Surrogate-model predictions

1. 4H-SiC, Cl_C-Cr_i pair: ML-estimated HSE06 fixed-charge binding energy (q = -1) 1.54 eV
2. C (Fd-3m), S_C-Ni_i pair: estimated HSE06 (remark: shallow levels aren't counted) location of ε(+1/0) above the valence band edge 2.85 eV
3. rutile TiO2, Na on the Ti sublattice and the Ca_Ti substitutional defect side by side: estimated HSE06 stabilization energy of the pair in Ca_Ti(-2) + Na_Ti(-1) → Ca_Ti–Na_Ti(-3) 0.19 eV
4. wurtzite BeO (P63mc), 1NN complex of the Te-on-O substitution with the Cl_O substitutional defect: estimated HSE06 neutral-state association energy 1.13 eV
5. hexagonal La2O3, C_La substitution beside carbon at a lanthanum site: ML-predicted HSE06 pair binding energy (C_La(-3) + C_La(+1) → C_La–C_La(-2)) 2.67 eV
6. α-GaN, Ca occupying one Ga site and Ni at an interstitial site side by side: ML-predicted HSE06 (remark: shallow levels aren't counted) +1/0 level, VBM-referenced 1.48 eV
7. bixbyite Y2O3, Na_i defect immediately neighbouring Zn substituting for Y: ML-predicted HSE06 binding energy (positive if they attract) (Zn_Y(+1) + Na_i(+1) → Zn_Y–Na_i(+2)) 0.38 eV
8. monoclinic HfO2 (P21/c), Ca on Hf's site next to interstitial Ni: ML-estimated HSE06 fixed-charge binding energy for Ca_Hf(0) + Ni_i(+2) → Ca_Hf–Ni_i(+2) 1.02 eV
9. Hf0.5Zr0.5O2 in hafnia's polar orthorhombic form, with Hf and Zr in alternate (001) planes, Se_O-Mn_i pair: ML-estimated HSE06 (remark: shallow levels aren't counted) transition level above valence band (+5/+4) 1.29 eV
10. germanium, nearest-neighbor pair of substitutional phosphorus on the germanium sublattice and a nitrogen atom occupying a germanium site: ML-HSE06 binding energy of the neutral pair 1.47 eV
11. zinc-blende ZnSe (F-43m), Zn monovacancy directly beside Al substituting for Zn: surrogate HSE06 (remark: shallow levels aren't counted) +1/0 ionization level above the VBM 0.33 eV
12. wurtzite AlN, Mn atom at an interstitial site in the +1 charge state: ML-estimated r2SCAN activation energy for migration 2.58 eV
13. cubic Sc2O3 (Ia-3), complex of C substituting for Sc and Zr substituting for Sc: ML-predicted HSE06 (remark: shallow levels aren't counted) E_C − ε(-3/-4) 0.57 eV
14. zinc-blende ZnTe, first-neighbour pair formed by Si occupying one Zn site and N on the Te sublattice: ML-HSE06 binding energy, neutral complex from neutral partners 1.97 eV
15. zinc-blende AlAs (F-43m), Mn on Al's site next to interstitial O: ML-estimated HSE06 E_B (neutral) 0.36 eV
16. α-Al2O3, complex of a single Zr atom replacing Al and one Be atom in place of a host Al atom at nearest-neighbour separation: surrogate HSE06 (remark: shallow levels aren't counted) transition level above valence band (+2/+1) 0.49 eV
17. tetragonal SrTiO3, nearest-neighbour configuration of Ag occupying one Ti site and a single As atom replacing Ti: ML-HSE06 pair binding energy (Ag_Ti(-3) + As_Ti(+1) → Ag_Ti–As_Ti(-2)) 0.21 eV
18. SnO2 (P42/mnm), Cu_Sn bound to a nearest-neighbour Sn vacancy, q = -6, rutile: ML-r2SCAN rate-limiting migration barrier 1.93 eV
19. 2H-WSe2 (P63/mmc), Al on W's site next to interstitial O: ML-predicted HSE06 binding energy for all-neutral constituents 0.75 eV
20. zinc-blende GaP, one Sr atom in place of a host Ga atom and the Si_P substitutional defect side by side: ML-HSE06 (remark: shallow levels aren't counted) ε(-1/-2) referenced to the valence band edge 1.04 eV
21. β-Ga2O3, extra, interstitial Cr atom beside substitutional Sc on the Ga sublattice: ML-predicted HSE06 (remark: shallow levels aren't counted) +3/+2 level relative to the VBM 1.34 eV
22. quartz-type GeO2, complex of a Ge vacancy and the Ge vacancy: estimated HSE06 binding energy (positive if they attract) (v_Ge(-2) + v_Ge(0) → v_Ge–v_Ge(-2)) 2.3 eV
23. α-quartz SiO2 (P3221), nearest-neighbor pair of a Te atom occupying an O site and S in place of one O atom: ML-HSE06 neutral-state association energy 0.39 eV
24. monoclinic ZrO2 (P21/c), vacancy of Zr next to interstitial K: surrogate HSE06 (remark: shallow levels aren't counted) transition level above valence band (-1/-3) 1.88 eV